{"compound": "tetragonal ordered Ga2Ge0.5Si0.5Te", "space_group": "I-42m", "system": "(110) facet", "method": "ML-r2SCAN+rVV10", "ionization potential [eV]": 4.97}
{"compound": "hexagonal Ti2Co3Ga", "space_group": "P6_3/mmc", "method": "ML-r²SCAN", "predicted band gap [eV]": 0.00}